A fitted model's guesses for possibly hypothetical materials:

* La-doped Y$_2$O$_3$ glass (9 cation % La): ML-r2SCAN+rVV10 (remark: a learned potential made the glass) formation energy -3.77 eV/atom
* bismuth zirconium oxide glass (Bi$_{0.75}$Zr$_{0.25}$O$_{1.625}$): ML-r2SCAN+rVV10 (remark: a learned potential made the glass) formation energy -1.96 eV/atom